To the reader: each result here is what a machine-learned model estimates the named functional would give, not a calculation or measurement. Some random noise has been added.

Method: ML-r2SCAN+rVV10; property: interfacial work of separation (both surfaces relaxed, impurity retained by the one that binds it more strongly); structure: a film of aluminum(111) on Hf-terminated aluminium diboride-structured hafnium diboride (0001) with 6.7e14 B atoms per square centimetre at the interface (remark: this method has passed no lab check, and failed one on pairs that react); value: about 3.7 J/m².
The ML-HSE value of the incremental interstitial binding energy for a vacant site bordered by four Te in substitutional positions in germanium (Ge) with the F_i defect attached (remark: all defects neutral) is about 1.6 eV.
ML-HSE total binding energy (fully separated minus clustered, neutral charge states throughout) for a vacant site bordered by one B and one Sn in substitutional positions in diamond-cubic Ge (Fd-3m): 0.8 eV.
Checked the ML-r²SCAN dopant segregation energy for the niobium-germanium (A15)/germanium(111) heterointerface hosting an interstitial Ni atom (remark: an idealized interface) and got about -2.0 eV.
Modelling one Nb atom in an interstitial position at the SiGe(001) face beneath a layer of zirconium monogermanide (remark: an idealized interface) with ML-r²SCAN, one finds that the minimum segregation energy (interface minus semiconductor interior, at the most favourable site) is -2.73 eV.
The entry for the interface between titanium nitride (001) and rock salt-structured hafnium carbide (001) containing an amount of B equivalent to 0.30 ML (remark: this method has passed no lab check, and failed one on pairs that react) records the ML-r2SCAN+rVV10 relaxed film-substrate work of separation as 2.25 J/m².
Density functional theory with ML-r2SCAN+rVV10 puts the impurity-modified work of separation for the copper(111)/gallium oxide (100) (β-gallia type) boundary decorated with 7.6 atoms/nm² of Si (remark: this method failed a lab check: a work of adhesion's change between two substrates) at 0.60 J/m².
The ML-r²SCAN data give the segregation energy (minimum dopant energy over interface sites minus its energy within the semiconductor) for a single B interstitial at the interface of tin on SiGe(001) (remark: an idealized interface) as about -1.4 eV.
Applied to a defect pair of Ba replacing B and a Mn interstitial defect in hexagonal BN, ML-HSE gives the binding energy of the complex (isolated defects minus complex) for neutral pair from neutral constituents as about 6.1 eV.
For a cluster of three N and one Be substituted next to a vacancy in diamond cubic Si (Fd-3m, no. 227), the cluster binding energy (isolated neutral vacancy and dopants minus the neutral cluster) expected from ML-HSE is 8.9 eV.
Based on ML-r²SCAN, the work of separation after relaxation for the cobalt(0001)-on-hafnium oxide (001) (tetragonal zirconia type) interface carrying Cl at 0.17 monolayer coverage (remark: not checked against measurements) is estimated at 0.04 J/m².
